Surrogate-model predictions

{"compound": "Pm-3m Sc3InN(110) on C2/m Hf2Te(001)", "method": "ML-r²SCAN+rVV10", "work of interfacial separation [J/m²]": 1.38}
{"compound": "titanium (10-11)/copper gallium sulfide (101) interface", "method": "ML-r²SCAN+rVV10", "remark": "this method failed a lab check: work of separation", "work of interfacial separation [J/m²]": 3.04}
{"compound": "Fm-3m ZrB12(100) on Im-3m Nb(100)", "method": "ML-r²SCAN+rVV10", "work of interfacial separation [J/m²]": 5.21}
{"compound": "diiridium phosphide (110)/ruthenium disulfide (100) interface", "method": "ML-r²SCAN+rVV10", "remark": "this method failed a lab check: work of separation", "work of interfacial separation [J/m²]": 2.25}
{"compound": "SrZn2As2 (0001)/lead sulfide (111) interface", "method": "ML-r²SCAN+rVV10", "work of interfacial separation [J/m²]": 0.64}
{"compound": "P41212 Ti5Si4(100) on Fddd TiGe2(010)", "method": "ML-r²SCAN+rVV10", "work of interfacial separation [J/m²]": 2.65}
{"compound": "Cu2ZnSiTe4 (110)/scandium(III) telluride (001) interface", "method": "ML-r²SCAN+rVV10", "work of interfacial separation [J/m²]": 0.68}
{"compound": "I-43d Y2C3(110) on Pn-3m Ag2O(110)", "method": "ML-r²SCAN+rVV10", "remark": "this method failed a lab check: work of separation", "work of interfacial separation [J/m²]": 4.39}
{"compound": "Fd-3m Mg2GeO4(110) on P-4m2 InGaAs2(112) [zincblende (110)]", "method": "ML-r²SCAN+rVV10", "work of interfacial separation [J/m²]": 1.71}
{"compound": "titanium carbide (110) covered by cerium (111)", "method": "ML-r²SCAN+rVV10", "remark": "this method has passed no lab check, and failed one on pairs that react", "work of separation (WoS) [J/m²]": 4.06}
{"compound": "nickel (100)/bismuth iridate (100) interface", "method": "ML-r²SCAN+rVV10", "work of interfacial separation [J/m²]": 2.02}
{"compound": "niobium diarsenide (20-1)/aluminum (110) interface", "method": "ML-r²SCAN+rVV10", "work of interfacial separation [J/m²]": 1.76}